Formula & Functional & Remark & W$_{sep}$ [J/m2] \\
\hline
Cu$_3$Au(111)/rock salt-structured ZrN(110) interface & ML-r2SCAN+rVV10 & this method failed a lab check & 2.79 \\
TiN(001)/lithiophosphate-structured Li$_3$PO$_4$(110) interface & ML-r2SCAN+rVV10 & this method failed a lab check & 0.66 \\